Values estimated by a neural network.

[ML-r2SCAN+rVV10 with HSE06 band edges] CaSb2O6(10-11) [P-31m]/ThO2(110) [Fm-3m] interface: valence band discontinuity ΔEv (positive if higher in CaSb2O6) = -0.99 eV
[ML-r2SCAN+rVV10 with HSE06 band edges] La2Si2O7(011) [P21/c]/CuGaS2(110) [I-42d] interface: valence band discontinuity ΔEv (positive if higher in La2Si2O7) = -2.08 eV
[ML-r2SCAN+rVV10 with HSE06 band edges] CaO(100) [Fm-3m]/AlInAs2(112) [P-4m2] [zincblende (110)] interface: valence band discontinuity ΔEv (positive if higher in CaO) = -1.99 eV
[ML-r2SCAN+rVV10 with HSE06 band edges] Sr3SiO5(110) [P4/ncc]/As2Te3(001) [C2/m] interface: valence band discontinuity ΔEv (positive if higher in Sr3SiO5) = -1.38 eV
[ML-r2SCAN+rVV10 with HSE06 band edges] CdP2(100) [Pna21]/MgSiAs2(100) [I-42d] interface: valence band discontinuity ΔEv (positive if higher in CdP2) = -0.19 eV
[ML-r2SCAN+rVV10 with HSE06 band edges] CaTiO3(001) [Pnma]/Sb2Se3(100) [Pnma] interface: valence band discontinuity ΔEv (positive if higher in CaTiO3) = -1.94 eV
[ML-r2SCAN+rVV10 with HSE06 band edges] YCuS2(001) [Pnma]/SrO(100) [Fm-3m] interface: valence band discontinuity ΔEv (positive if higher in YCuS2) = 0.12 eV
[ML-r2SCAN+rVV10 with HSE06 band edges] ZnGa2O4(111) [Fd-3m]/CuInSe2(103) [I-42d] interface: valence band discontinuity ΔEv (positive if higher in ZnGa2O4) = -2.42 eV